Estimates for ideal, clean interfaces

Fm-3m TbTe(100) on Pnnm CaBr2(010)
functional: estimated r²SCAN+rVV10
remark: this method failed a lab check: work of separation
work of separation (WoS): 0.43 J/m2

KDyS2(0001) [R-3m] deposited on La2O3(01-11) [P-3m1]
functional: estimated r²SCAN+rVV10
work of separation (WoS): 0.37 J/m2

Dy(10-10) [P63/mmc] deposited on MoSe2(0001) [P63/mmc]
functional: estimated r²SCAN+rVV10
remark: this method failed a lab check: work of separation
work of separation (WoS): 1.39 J/m2

P63/mmc Re(0001) on Immm Nb3B4(001)
functional: estimated r²SCAN+rVV10
work of separation (WoS): 4.84 J/m2

ThP(100) [Fm-3m] deposited on YB4(110) [P4/mbm]
functional: estimated r²SCAN+rVV10
work of separation (WoS): 2.17 J/m2

Al(001) on Na2O(111) (antifluorite structure)
functional: estimated r²SCAN+rVV10
remark: this method failed a lab check: a work of adhesion's change between two substrates
interfacial cleavage energy: 0.43 J/m2

ScSe(100) [Fm-3m] deposited on RuGe(100) [P213]
functional: estimated r²SCAN+rVV10
remark: this method failed a lab check: work of separation
work of separation (WoS): 2.11 J/m2

TaNi2(110) [I4/mmm] deposited on C(0001) [P63/mmc]
functional: estimated r²SCAN+rVV10
work of separation (WoS): 0.81 J/m2

P41212 TeO2(110) on P-6m2 GaSe(0001)
functional: estimated r²SCAN+rVV10
work of separation (WoS): 0.24 J/m2

Fe4N(110) [Pm-3m] deposited on Mo(111) [Im-3m]
functional: estimated r²SCAN+rVV10
work of separation (WoS): 4.86 J/m2

P63/mmc Ti2AlC(0001) on C2/m Sc2Si2O7(110)
functional: estimated r²SCAN+rVV10
remark: this method failed a lab check: work of separation
work of separation (WoS): 2.04 J/m2

Ir(110) [Fm-3m] deposited on YPO4(100) [I41/amd]
functional: estimated r²SCAN+rVV10
remark: this method failed a lab check: work of separation
work of separation (WoS): 1.01 J/m2

TmAu(111) [Pm-3m] deposited on La(0001) [P63/mmc]
functional: estimated r²SCAN+rVV10
work of separation (WoS): 2.23 J/m2

WC(10-10) [P-6m2] deposited on SrGa4(112) [I4/mmm]
functional: estimated r²SCAN+rVV10
work of separation (WoS): 2.4 J/m2

GdScO3(001) [Pnma] deposited on Cu2GeSe3(010) [Cc]
functional: estimated r²SCAN+rVV10
work of separation (WoS): 1.28 J/m2

ZnSb(001) [Pbca] deposited on ZnCl2(100) [Pna21]
functional: estimated r²SCAN+rVV10
work of separation (WoS): 0.67 J/m2

P21212 Pd7Se4(010) on Pnma NiGe(101)
functional: estimated r²SCAN+rVV10
work of separation (WoS): 2.42 J/m2

Zr(0001) [P63/mmc] deposited on ScVO4(110) [I41/amd]
functional: estimated r²SCAN+rVV10
remark: this method failed a lab check: work of separation
work of separation (WoS): 3.03 J/m2

R-3m Pt2Te3(0001) on Fd-3m NdMg2(111)
functional: estimated r²SCAN+rVV10
work of separation (WoS): 1.75 J/m2

Pm-3m ErMg(100) on R-3m SrSn2As2(0001)
functional: estimated r²SCAN+rVV10
work of separation (WoS): 1.81 J/m2

Pm-3m ScPt(110) on Pm-3m TlBr(110)
functional: estimated r²SCAN+rVV10
remark: this method failed a lab check: work of separation
work of separation (WoS): 0.89 J/m2

La(111) [Fm-3m] deposited on Tc(10-11) [P63/mmc]
functional: estimated r²SCAN+rVV10
work of separation (WoS): 3.54 J/m2

P63/mmc Ti2InN(0001) on Pmmn Cu3Al(021)
functional: estimated r²SCAN+rVV10
work of separation (WoS): 4.11 J/m2

HfSi2(001) [Cmcm] deposited on TiSi2(010) [Cmcm]
functional: estimated r²SCAN+rVV10
work of separation (WoS): 3.16 J/m2

Pd5B2(100) [C2/c] deposited on AgScO2(0001) [R-3m]
functional: estimated r²SCAN+rVV10
remark: this method failed a lab check: work of separation
work of separation (WoS): 2.43 J/m2

I-4 Cu2ZnSnSe4(100) on Pm-3m SrTiO3(100)
functional: estimated r²SCAN+rVV10
work of separation (WoS): 0.38 J/m2

Sr3SnO(110) [Pm-3m] deposited on NdHg(100) [Pm-3m]
functional: estimated r²SCAN+rVV10
work of separation (WoS): 1.4 J/m2

Pm-3m CoGa(111) on Fd-3m LuIr2(111)
functional: estimated r²SCAN+rVV10
work of separation (WoS): 4.02 J/m2

Im-3m V(100) on Fmmm Rb2P3(111)
functional: estimated r²SCAN+rVV10
remark: this method failed a lab check: work of separation
work of separation (WoS): 2.4 J/m2

Co2B(110) [I4/mcm] deposited on Nb3Ge(111) [Pm-3n]
functional: estimated r²SCAN+rVV10
work of separation (WoS): 5.54 J/m2

Ca2SiO4(010) [Pnma] deposited on Cu2SiS3(010) [Cc]
functional: estimated r²SCAN+rVV10
work of separation (WoS): 1.15 J/m2

Li(110) [Im-3m] deposited on Ba2ZrS4(110) [I4/mmm]
functional: estimated r²SCAN+rVV10
remark: this method failed a lab check: work of separation
work of separation (WoS): 1.07 J/m2